Within ML-r2SCAN+rVV10, an antiperovskite Ti3AlN(111)/rhombohedral CaSnF6(11-20) stack, coincidence cell 2 (remark: this method failed a lab check) is found to have a work of separation of 3.23 J/m².
an orthorhombic CsS(011)/L12 ThRh3(100) stack was studied in ML-r2SCAN+rVV10 (remark: this method failed a lab check), where its work of separation equals 1.60 J/m².
an α-Ge3N4(10-10)/KLuSe2(0001) [R-3m] stack, coincidence cell 2 was studied in ML-r2SCAN+rVV10 (remark: this method failed a lab check), where its work of separation equals 0.99 J/m².
Within ML-r2SCAN+rVV10, a PbFCl-type NdOCl(001)/cubic SrO(100) stack, coincidence cell 2 (remark: this method failed a lab check) is found to have a work of separation of 0.30 J/m².
a fluorite-type PrH2(111)/cubic TiN(100) stack was studied in ML-r2SCAN+rVV10 (remark: this method failed a lab check), where its work of separation equals 1.30 J/m².
a cubic Na2S(110)/cubic HfN(100) stack was studied in ML-r2SCAN+rVV10 (remark: this method failed a lab check), where its work of separation equals 0.85 J/m².
a cubic GaN(111)A/orthorhombic Ca3AsN(100) stack was studied in ML-r2SCAN+rVV10 (remark: this method failed a lab check), where its work of separation equals 2.34 J/m².
a cubic LaPt2(100)/cubic SrTiO3(100) stack was studied in ML-r2SCAN+rVV10 (remark: this method failed a lab check), where its work of separation equals 2.44 J/m².
Fm-3m KH(110) on F-43m GaN(110) was studied in ML-r2SCAN+rVV10 (remark: this method failed a lab check), where its work of separation equals 1.31 J/m².
Within ML-r2SCAN+rVV10, an orthorhombic Ni2Ge(101)/cubic InSb(110) stack (remark: this method failed a lab check) is found to have a work of separation of 1.70 J/m².
Within ML-r2SCAN+rVV10, P-3m1 SrZn2P2(0001) on P63/mmc InSe(0001) (remark: this method failed a lab check) is found to have a work of separation of 0.36 J/m².
Within ML-r2SCAN+rVV10, P6/mmm YSi2(11-20) on Fm-3m LaSb(100) (remark: this method failed a lab check) is found to have a work of separation of 0.96 J/m².
P63mc PbI2(0001) [4H polytype] on C2221 Y3TaO7(010) was studied in ML-r2SCAN+rVV10 (remark: this method failed a lab check), where its work of separation equals 0.35 J/m².
Within ML-r2SCAN+rVV10, a B2 ErMg(111)/trigonal La2O3(0001) stack, coincidence cell 2 (remark: this method failed a lab check) is found to have a work of separation of 1.50 J/m².
a monoclinic ScAl3N4(010) [wurtzite (11-20)]/orthorhombic PbZrO3(011) stack was studied in ML-r2SCAN+rVV10 (remark: this method failed a lab check), where its work of separation equals 1.77 J/m².
Within ML-r2SCAN+rVV10, P-3m1 La2O3(0001) on Fm-3m HfO2(111), fit 2 (remark: this method failed a lab check) is found to have a work of separation of 1.91 J/m².
Within ML-r2SCAN+rVV10, a rhombohedral Sr3P2O8(01-12)/hexagonal BeO(11-20) stack (remark: this method failed a lab check) is found to have a work of separation of 0.89 J/m².
Fm-3m Co(100) on Fddd TiSi2(111) was studied in ML-r2SCAN+rVV10 (remark: this method failed a lab check), where its work of separation equals 3.73 J/m².
Within ML-r2SCAN+rVV10, Fm-3m SrS(100) on P6/mmm NbB2(0001) (remark: this method failed a lab check) is found to have a work of separation of 1.50 J/m².
an orthorhombic YCuS2(100)/orthorhombic SrBi2Ta2O9(100) stack was studied in ML-r2SCAN+rVV10 (remark: this method failed a lab check), where its work of separation equals 1.18 J/m².
Within ML-r2SCAN+rVV10, a hexagonal Cr2AlC(0001)/monoclinic Ga2S3(010) stack (remark: this method failed a lab check) is found to have a work of separation of 2.59 J/m².
Within ML-r2SCAN+rVV10, a tetragonal InGaAs2(001) [zincblende (100)]/cubic RuS2(100) stack (remark: this method failed a lab check) is found to have a work of separation of 1.17 J/m².
a MAX-phase Ti2GaN(0001)/rhombohedral ScBO3(10-11) stack was studied in ML-r2SCAN+rVV10 (remark: this method failed a lab check), where its work of separation equals 1.79 J/m².
a tetragonal Cu2ZnSnSe4(100)/cubic Ag2O(110) stack, coincidence cell 2 was studied in ML-r2SCAN+rVV10 (remark: this method failed a lab check), where its work of separation equals 1.08 J/m².
Within ML-r2SCAN+rVV10, an InSe(0001) [P-6m2]/rhombohedral RbNdO2(10-14) stack (remark: this method failed a lab check) is found to have a work of separation of 0.30 J/m².
Pm-3m Ca3SnO(100) on Pnma MoO3(100) was studied in ML-r2SCAN+rVV10 (remark: this method failed a lab check), where its work of separation equals 1.99 J/m².
Within ML-r2SCAN+rVV10, a tetragonal VNi3(101)/hexagonal K3Sb(0001) stack (remark: this method failed a lab check) is found to have a work of separation of 1.43 J/m².
a cubic BaSnO3(110)/cubic LaAlO3(110) stack was studied in ML-r2SCAN+rVV10 (remark: this method failed a lab check), where its work of separation equals 3.39 J/m².
a rhombohedral RbHoO2(10-14)/orthorhombic Ag2O3(010) stack was studied in ML-r2SCAN+rVV10 (remark: this method failed a lab check), where its work of separation equals 1.72 J/m².
Within ML-r2SCAN+rVV10, a tetragonal PbTiO3(100)/cubic GaN(110) stack (remark: this method failed a lab check) is found to have a work of separation of 1.98 J/m².
a tetragonal Pt3Ge(211)/cubic LaSb(100) stack was studied in ML-r2SCAN+rVV10 (remark: this method failed a lab check), where its work of separation equals 2.18 J/m².
Fm-3m Cs2PtCl6(110) on Pnma P2O5(100) was studied in ML-r2SCAN+rVV10 (remark: this method failed a lab check), where its work of separation equals 0.18 J/m².